Formula & Theory & Remark & Result \\
\hline
In0.125Ga0.875As/GaAs0.875P0.125 on GaAs(110) & ML-HSE06 + SOC & this method failed a lab check & conduction band offset E$_c$(GaAs$_{0.875}$P$_{0.125}$) − E$_c$(In$_{0.125}$Ga$_{0.875}$As) 0.15 eV \\
Al0.125Ga0.875As/GaP0.5Sb0.5 on GaAs(001) & ML-HSE06 + SOC & this method failed a lab check & conduction band offset E$_c$(GaP$_{0.5}$Sb$_{0.5}$) − E$_c$(Al$_{0.125}$Ga$_{0.875}$As) 0.27 eV \\
Ga$_{0.25}$Al$_{0.75}$P/AlP$_{0.5625}$As$_{0.4375}$ (substrate: GaP(001)) & ML-HSE06 + SOC & this method failed a lab check & conduction band offset E$_c$(AlAs$_{0.4375}$P$_{0.5625}$) − E$_c$(Al$_{0.75}$Ga$_{0.25}$P) -0.12 eV \\
AlAs0.5625P0.4375/In0.125Ga0.875As0.5P0.5 on GaAs(001) & ML-HSE06 + SOC & this method failed a lab check & conduction band offset E$_c$(In$_{0.125}$Ga$_{0.875}$As$_{0.5}$P$_{0.5}$) − E$_c$(AlAs$_{0.5625}$P$_{0.4375}$) 0.24 eV \\
Al$_{0.1875}$In$_{0.8125}$As/InSb$_{0.25}$As$_{0.75}$ (substrate: GaSb(001)) & ML-HSE06 + SOC & this method failed a lab check & conduction band offset E$_c$(InAs$_{0.75}$Sb$_{0.25}$) − E$_c$(In$_{0.8125}$Al$_{0.1875}$As) -0.18 eV \\
In$_{0.6875}$Al$_{0.25}$Ga$_{0.0625}$Sb/Al$_{0.25}$In$_{0.75}$Sb (substrate: InSb(001)) & ML-HSE06 + SOC & this method failed a lab check & conduction band offset E$_c$(In$_{0.75}$Al$_{0.25}$Sb) − E$_c$(In$_{0.6875}$Al$_{0.25}$Ga$_{0.0625}$Sb) 0.04 eV \\
Ga$_{0.875}$Al$_{0.125}$Sb/Ga$_{0.1875}$Al$_{0.8125}$Sb (substrate: InP(110)) & ML-HSE06 + SOC & this method failed a lab check & conduction band offset E$_c$(Al$_{0.8125}$Ga$_{0.1875}$Sb) − E$_c$(Al$_{0.125}$Ga$_{0.875}$Sb) -0.04 eV \\
In0.125Al0.875As/Al0.125Ga0.875As0.5625Sb0.4375 on AlSb(001) & ML-HSE06 + SOC & this method failed a lab check & conduction band offset E$_c$(Al$_{0.125}$Ga$_{0.875}$As$_{0.5625}$Sb$_{0.4375}$) − E$_c$(In$_{0.125}$Al$_{0.875}$As) -0.30 eV \\